All values below are estimates from a machine-learned model of what the named method would give, not calculations or measurements. Some random noise has been added.

System: the nearest-neighbour pair of one S atom adsorbed on the sheet and S substituting for Se in monolayer WSe2; functional: ML-HSE06; pair dissociation energy (energy needed to split the neutral pair into isolated neutral defects): 0.15 eV.
In the ML-HSE06 description of the nearest-neighbour pair of one Au atom in place of a host In atom and the Ti-on-In substitution in InGaAs2 (P-4m2), the pairing energy (isolated neutral defects minus neutral pair, positive if bound) is 0.42 eV.
Note that the ML-HSE06 neutral-pair binding energy for wurtzite BeO in which an empty Be lattice site has captured one S atom in an interstitial position is about 8.5 eV.
Within ML-HSE06, the binding energy (energy released when two neutral defects form a neutral pair) for Ba substituting for In immediately neighbouring Si on the In sublattice in zinc-blende InP comes to about 1.7 eV.
Checked the ML-r2SCAN interfacial dopant segregation energy for interstitial F at the interface that Si(111) forms with La (fcc) (remark: an idealized interface) and got -4.20 eV.
For a system consisting of ZnTe in which a vacant Zn site has captured the S_i defect, the ML-HSE06 binding energy (energy released when two neutral defects form a neutral pair) is about 1.7 eV.
Our ML-HSE06 estimate of the neutral-pair binding energy (positive when the pair is more stable than its separate neutral parts) for the 1NN complex of a single Cl adatom with the Co_Mo substitutional defect in monolayer MoS2 is 1.8 eV.
The ML-r2SCAN+rVV10 result for the relaxed work of separation of the Rh(001)/orthorhombic perovskite-type CaTiO3(100) junction incorporating H at 0.83 monolayer coverage (remark: this method failed a lab check: a work of adhesion's change between two substrates) is 0.67 J/m².
Density functional theory with ML-r2SCAN puts the segregation energy per atom (most stable interface position minus a position inside the semiconductor) for an extra S atom between lattice sites at the Zr2Cu/Si(111) interface (remark: an idealized interface) at -2.8 eV.
The ML-HSE06 number for the pair binding energy (energy of the isolated neutral defects minus that of the neutral pair) of substitutional Co on the Si site immediately neighbouring substitutional Au on the Si site in silicon is about 0.0 eV.
The work of separation (relaxed, with the impurity staying on whichever surface gives the lower energy) for a film of NiAl(110) on molybdenum disilicide-type MoSi2(001) with 0.80 ML of C at the interface (remark: not checked against measurements), according to ML-r2SCAN, is 0.73 J/m2.
Property: interfacial work of separation; system: Cu(111) bonded to N-ended tungsten carbide-type TaN(0001) with Cl at a dose of 3.8e14 cm^-2 in between (remark: this method has passed no lab check, and failed one on pairs that react); ML-r2SCAN+rVV10 value: 0.5 J/m2.
